Estimates for ideal, clean interfaces

ferroelectric orthorhombic HfO2(100)/HfSe3(10-1) | ML-predicted r2SCAN+rVV10 | ideal work of separation: 0.71 J/m²
MoC(10-10)/Po(100) | ML-predicted r2SCAN+rVV10 | ideal work of separation: 1.08 J/m²
Pd(111)/BaF2(111) | ML-predicted r2SCAN+rVV10 (remark: this method failed a lab check: work of separation) | ideal work of separation: 0.63 J/m²
NiSi2(111)/AuZn(111) | ML-predicted r2SCAN+rVV10 | ideal work of separation: 2.07 J/m²